ML estimates for possibly hypothetical materials

When a fluorine-on-sulfur substitution (F_S) in P2TeS6 in R3 (at the chemical potential limit most favorable to the defect) is calculated with ML-r2SCAN+rVV10 with HSE06 band edges (remark: further charges may be stable), the E_form (EF at midgap) is 0.8 eV. We ran ML-r2SCAN with HSE06 band edges on interstitial Sn in YF3 in Pnma (in the growth that favours it most) (remark: further charges may be stable) and found that its E_form (EF at midgap) is 4.4 eV.